{"formula": "melt-quenched amorphous silicon titanium oxide (Ti/(Si+Ti) = 0.26)", "xc": "ML-DFT (r2SCAN)", "remark": "a learned potential made the glass", "estimated bandgap with tail states [eV]": 3.62}
{"formula": "melt-quenched amorphous Ge–As–Sb–S (14 at.% Ge, 17 at.% As, 17 at.% Sb and 52 at.% S)", "xc": "ML-hybrid DFT (HSE06)", "remark": "a learned potential made the glass", "estimated bandgap energy with band tails omitted [eV]": 2.32}